A fitted model's guesses for known or invented materials (not calculations)

| Formula | Method | Remark | Work of separation W_sep [J m-2] |
|---|---|---|---|
| YbHg(100) on top of Cu2GeSe3(010) | ML-r2SCAN+rVV10 | this method failed a lab check | 2.39 |